A fitted model's guesses for materials that may not exist.

At the ML-r2SCAN with HSE06 band edges level, Li on Zn's site in Zn4SeS3 (space group P-43m) (remark: further charges may be stable) shows a trap level E$_{t}$ − E$_{v}$ (0/1-) of 0.25 eV.